Predictions of a model fitted to DFT for possibly hypothetical materials (not first-principles results)

According to ML-r2SCAN, KVO2(HPO4) (Pbca) (at 300 K) has a tunnelling percent of conductivity of 38.6.